{"formula": "MgTl3CdCl7", "sg": "I4/mmm", "case": "(110) surface", "xc": "ML-r²SCAN+U+rVV10", "surface energy [J/m²]": 0.29}
{"formula": "TaZn4Ni12B3", "sg": "F-43m", "case": "(110) surface", "xc": "ML-r²SCAN", "surface energy [J/m²]": 2.25}
{"formula": "RhCoFe₂", "sg": "Cmcm", "case": "(110) surface", "xc": "ML-PBEsol", "surface energy [J/m²]": 2.61}
{"formula": "Sr₂K₂TeO₆", "sg": "C2/c", "case": "(010) surface", "xc": "ML-r²SCAN", "surface energy [J/m²]": 0.69}